Output of a DFT surrogate (not calculations)

Calculations on InGaAs (31.25% In)/AlGaSb (43.75% Al) on In$_{0.125}$Al$_{0.875}$Sb(001) with ML-HSE06 + spin-orbit coupling (remark: this method failed a lab check) yield an electron barrier from the first layer into the second of 1.21 eV. With ML-HSE06 + spin-orbit coupling, we obtain for AlPSb (93.75% Sb)/In$_{0.125}$Ga$_{0.875}$As$_{0.125}$Sb$_{0.875}$ on InP$_{0.75}$Sb$_{0.25}$(001) (remark: this method failed a lab check) an electron barrier from the first layer into the second of -0.52 eV. With ML-HSE06 + spin-orbit coupling, we obtain for Al0.5625Ga0.4375Sb/AlSb on In0.25Al0.75Sb(001) (remark: this method failed a lab check) an electron barrier from the first layer into the second of 0.13 eV. With ML-HSE06 + spin-orbit coupling, we obtain for Al0.6875Ga0.3125Sb/InAs0.875Sb0.125 on InSb(110) (remark: this method failed a lab check) an electron barrier from the first layer into the second of -1.35 eV. Calculations on HgMgSe (37.5% Hg)/Al$_{0.0625}$Ga$_{0.9375}$As$_{0.75}$Sb$_{0.25}$ on InAs$_{0.6875}$P$_{0.3125}$(001) with ML-HSE06 + spin-orbit coupling (remark: this method failed a lab check) yield an electron barrier from the first layer into the second of 0.05 eV. With ML-HSE06 + spin-orbit coupling, we obtain for In0.3125Ga0.6875Sb/Al0.25Ga0.75As0.5Sb0.5 on InAs0.0625P0.9375(001) (remark: this method failed a lab check) an electron barrier from the first layer into the second of 0.01 eV. Calculations on SiGe (53.125% Ge)/SiGe (62.5% Ge) on Ge(110) with ML-HSE06 + spin-orbit coupling (remark: this method failed a lab check) yield an electron barrier from the first layer into the second of 0.05 eV. With ML-HSE06 + spin-orbit coupling, we obtain for Zn0.9375Cd0.0625S0.625Te0.375/Al0.125Ga0.875As on GaAs(001) (remark: this method failed a lab check) an electron barrier from the first layer into the second of -0.11 eV. Calculations on InGaAs (43.75% In)/Al$_{0.875}$Ga$_{0.125}$As$_{0.0625}$Sb$_{0.9375}$ on InP(001) with ML-HSE06 + spin-orbit coupling (remark: this method failed a lab check) yield an electron barrier from the first layer into the second of 0.86 eV. With ML-HSE06 + spin-orbit coupling, we obtain for In0.5Al0.125Ga0.375Sb/In0.625Ga0.375Sb on In0.875Ga0.125Sb(001) (remark: this method failed a lab check) an electron barrier from the first layer into the second of -0.14 eV. With ML-HSE06 + spin-orbit coupling, we obtain for Si0.09375Ge0.90625/Si0.40625Ge0.59375 on Si(001) (remark: this method failed a lab check) an electron barrier from the first layer into the second of -0.13 eV. With ML-HSE06 + spin-orbit coupling, we obtain for InAs0.4375P0.5625/AlAs0.8125P0.125Sb0.0625 on In0.5625Ga0.4375As(110) (remark: this method failed a lab check) an electron barrier from the first layer into the second of 0.55 eV. Calculations on ZnSSe (81.25% Se)/AlSb on Ge(110) with ML-HSE06 + spin-orbit coupling (remark: this method failed a lab check) yield an electron barrier from the first layer into the second of -0.11 eV. With ML-HSE06 + spin-orbit coupling, we obtain for Si$_{0.625}$Ge$_{0.3125}$Sn$_{0.0625}$/ZnSeTe (18.75% Te) on Si$_{0.375}$Ge$_{0.625}$(001) (remark: this method failed a lab check) an electron barrier from the first layer into the second of 0.24 eV. With ML-HSE06 + spin-orbit coupling, we obtain for MgZnO (12.5% Mg)/AlN on AlN(0001) (remark: this method failed a lab check) an electron barrier from the first layer into the second of 1.64 eV. With ML-HSE06 + spin-orbit coupling, we obtain for In$_{0.125}$Al$_{0.125}$Ga$_{0.75}$As$_{0.375}$Sb$_{0.625}$/GaAsP (87.5% P) on InP$_{0.9375}$Sb$_{0.0625}$(001) (remark: this method failed a lab check) an electron barrier from the first layer into the second of -0.25 eV. Calculations on GaP/AlGaP (37.5% Al) on InP(110) with ML-HSE06 + spin-orbit coupling (remark: this method failed a lab check) yield an electron barrier from the first layer into the second of 0.13 eV. With ML-HSE06 + spin-orbit coupling, we obtain for Hg0.6875Mg0.3125Te/Hg0.4375Cd0.5625Te on CdTe(001) (remark: this method failed a lab check) an electron barrier from the first layer into the second of 0.02 eV. Calculations on Ge/SiGe (59.375% Ge) on AlP$_{0.875}$Sb$_{0.125}$(110) with ML-HSE06 + spin-orbit coupling (remark: this method failed a lab check) yield an electron barrier from the first layer into the second of -0.06 eV. Calculations on In0.1875Al0.8125As0.1875P0.8125/Al0.6875Ga0.3125As on Si0.5Ge0.5(001) with ML-HSE06 + spin-orbit coupling (remark: this method failed a lab check) yield an electron barrier from the first layer into the second of 0.30 eV. With ML-HSE06 + spin-orbit coupling, we obtain for In$_{0.4375}$Al$_{0.5}$Ga$_{0.0625}$As/GaAsSb (62.5% Sb) on GaSb(001) (remark: this method failed a lab check) an electron barrier from the first layer into the second of -0.06 eV. With ML-HSE06 + spin-orbit coupling, we obtain for InGaAs (68.75% In)/SiGe (96.875% Ge) on InP(001) (remark: this method failed a lab check) an electron barrier from the first layer into the second of 0.23 eV. With ML-HSE06 + spin-orbit coupling, we obtain for GaAs/GeSn (6.25% Sn) on InP(110) (remark: this method failed a lab check) an electron barrier from the first layer into the second of -0.09 eV. With ML-HSE06 + spin-orbit coupling, we obtain for GaAs/In$_{0.125}$Ga$_{0.875}$As$_{0.6875}$Sb$_{0.3125}$ on GaAs(110) (remark: this method failed a lab check) an electron barrier from the first layer into the second of 0.00 eV. Calculations on MgZnO (31.25% Mg)/InGaN (25% In) on ZnO(10−10) with ML-HSE06 + spin-orbit coupling (remark: this method failed a lab check) yield an electron barrier from the first layer into the second of -0.68 eV. With ML-HSE06 + spin-orbit coupling, we obtain for AlAs/GaAsP (68.75% P) on Al$_{0.75}$Ga$_{0.25}$As(001) (remark: this method failed a lab check) an electron barrier from the first layer into the second of 0.06 eV. With ML-HSE06 + spin-orbit coupling, we obtain for In$_{0.1875}$Al$_{0.0625}$Ga$_{0.75}$As/In$_{0.125}$Al$_{0.0625}$Ga$_{0.8125}$As$_{0.3125}$P$_{0.6875}$ on In$_{0.375}$Al$_{0.625}$As(001) (remark: this method failed a lab check) an electron barrier from the first layer into the second of 0.37 eV. Calculations on In$_{0.375}$Al$_{0.5}$Ga$_{0.125}$As$_{0.5625}$P$_{0.4375}$/ZnSSe (50% Se) on GaAs(001) with ML-HSE06 + spin-orbit coupling (remark: this method failed a lab check) yield an electron barrier from the first layer into the second of -0.12 eV. Calculations on InGaP (25% In)/AlAsP (12.5% P) on In$_{0.1875}$Ga$_{0.8125}$As(001) with ML-HSE06 + spin-orbit coupling (remark: this method failed a lab check) yield an electron barrier from the first layer into the second of -0.11 eV. Calculations on AlPSb (43.75% Sb)/ZnS$_{0.5}$Se$_{0.3125}$Te$_{0.1875}$ on GaAs(110) with ML-HSE06 + spin-orbit coupling (remark: this method failed a lab check) yield an electron barrier from the first layer into the second of 0.17 eV. Calculations on InAs/CdSe on InP(001) with ML-HSE06 + spin-orbit coupling (remark: this method failed a lab check) yield an electron barrier from the first layer into the second of 0.16 eV. With ML-HSE06 + spin-orbit coupling, we obtain for GaAs/AlGaP (18.75% Al) on Al$_{0.25}$Ga$_{0.75}$P(001) (remark: this method failed a lab check) an electron barrier from the first layer into the second of -0.03 eV.